Estimates for ideal, clean interfaces

| Formula | Method | Ideal work of separation [J m⁻²] |
|---|---|---|
| cubic ZnS (110)/orthorhombic Sc2S3 (001) interface | estimated r²SCAN+rVV10 | 1.19 |